A fitted model's guesses for known or invented materials

Li3BeAlTi2O8 in P2_12_12 (at 300 K) was studied in ML-r²SCAN, where its heat-capacity-weighted anharmonic phonon linewidth as a percentage of frequency equals 2.8. C10H14N2O6 in C2 (at 300 K) was studied in ML-r²SCAN, where its heat-capacity-weighted anharmonic phonon linewidth as a percentage of frequency equals 5.3.